At the ML-r2SCAN meta-GGA level, a dilute Si impurity in fcc Pd shows a heat of solution from its element of -1.83 eV. At the ML-RPBE level, the (1 1 1) face of Pb7Te8Tl in Fm-3m, no. 225 shows an adsorption energy of N by RPBE of 2.13 eV. At the ML-r²SCAN with HSE06 band edges level, a native Tl interstitial (Tl_i) in O4PaTl in I4_1/a, no. 88 (growth conditions giving the lowest defect formation energy) (remark: further charges may be stable) shows a formation energy with Fermi level in mid gap of 2.44 eV. At the ML-r2SCAN meta-GGA level, CuGa3P2Se2 in P-4m2, no. 115 shows an electronic permittivity by r2SCAN of 9.6. According to ML-r²SCAN on a learned potential's paths, Sr vacancy (V_Sr) diffusion in F2Sr in Fm-3m, no. 225 (ion charge: 2, path: the easiest) has a migration barrier of 2.10 eV. According to ML-r²SCAN+rVV10 with HSE06 band edges, Te2O5(001) [P2_1] with an Al5C3N(0001) [P6_3/mmc] overlayer has a valence offset (film less substrate) of 2.36 eV. At the ML model of the study of a defect (r²SCAN, against HSE06's band edges) level, interstitial H in LiNb3Cl8 in Cmce (remark: further charges may be stable) shows a defect's formation energy in mid-gap, under the growth that favours it of 1.19 eV. According to ML-r2SCAN meta-GGA, Ga3Pb13Ru2Y10 in P4/mmm, no. 123 has a plasma frequency of 3.34 eV. According to ML-DFT (PBEsol), HfN4TiZr2 in R-3, no. 148 has a phonon-limited resistivity at 300 K of 16.9 μΩ cm. At the ML-r2SCAN meta-GGA level, GeTe3Y4 in Cmmm, no. 65 shows a plasma frequency of 3.58 eV. According to ML-r2SCAN meta-GGA, the (0 2 -1) face of Ba4Bi2O9 in P-1, no. 2 has an ionization energy of 4.36 eV. At the ML-r²SCAN+rVV10 level, the (0 1 0) face of LaPb3Te4 in Cmmm, no. 65 shows a surface energy of 0.34 J/m2. According to ML-r²SCAN+rVV10, Ag(001) on CaZrO3(001) (orthorhombic perovskite structure) (remark: this method failed a lab check) has a work of separation of 0.84 J/m². According to ML-r²SCAN+rVV10, amorphous In76Zn16Sb8 oxide (remark: a learned potential made the glass) has a density of 6.70 g/cm³. At the ML-r²SCAN+rVV10 level, PbZnH6F12 in R-3 shows a bulk modulus of 23.0 GPa. According to ML-r²SCAN+rVV10, SnPS3 in Ima2 has a hole mass of 1.07 m_e. According to ML-r²SCAN+rVV10, La4In9Cu8Rh3 in P1 has an estimated band gap of 0.00 eV. At the ML-r2SCAN meta-GGA level, a-HfO2 covered by InNi (remark: a learned potential made the glass; this method failed a lab check) shows an effective work function of 4.01 eV. According to ML-r²SCAN and r²SCAN+rVV10, LiN4Na3Sn4 in P6_3mc, no. 186 has an electronic permittivity of 7.20. At the ML-r²SCAN+rVV10 level, Cs2IN3 in P4/mbm, no. 127 shows a hole mass of 2.66 m_e. At the ML-r²SCAN+rVV10 level, SScSeTeY in Immm, no. 71 shows a mean lattice thermal conductivity with one isotope of each element at 300 K by the Boltzmann equation in r2SCAN of 4.1 W/(m K). According to ML-r2SCAN meta-GGA, Ga6Te8Th in P6_3/mmc, no. 194 has a bulk modulus of 18.7 GPa. At the ML-r2SCAN meta-GGA level, AgCu2S4Ta in I-42m, no. 121 shows a shear modulus of 18.4 GPa. At the ML-r2SCAN meta-GGA level, the (0001) face of Ga4N16Sc3Zr9 in R3, no. 146 shows a work function of 4.67 eV. According to ML-r²SCAN and HSE06, Cs2BiPuO6 in Fm-3m has an electronic permittivity of 5.80. At the ML-r²SCAN+rVV10 with HSE06 band edges level, CsPbF3(100) [Pm-3m] with a Sm2O2Te(102) [I4/mmm] overlayer (remark: 4f levels left out) shows a valence offset (film less substrate) of 1.46 eV. According to ML-r²SCAN+rVV10, a film of KO(110) [Cmce] on MgB4(101) [Pnma] (remark: this method failed a lab check) has a work of separation of 1.71 J/m². At the ML-r2SCAN meta-GGA level, Bi4P2O11 in P-1 shows a mean electron mass of 1.34 m_e. At the ML-HSE06 hybrid DFT level, LiO4TiY in Imma, no. 74 shows an energy of formation of -3.12 eV/atom. At the ML-DFT (PBEsol) level, Al8Ga4Na3 in Imm2, no. 44 shows a bulk modulus of 48.2 GPa. At the ML-HSE06 hybrid DFT level, the (010) surface of Sr2Al2O5 in Ima2 (from the bulk band edges) shows an ionization energy of 6.57 eV. According to ML-r²SCAN+D3, amorphous Si44Sb14Se42 (remark: a learned potential made the glass) has an estimated gap without tail states of 1.59 eV.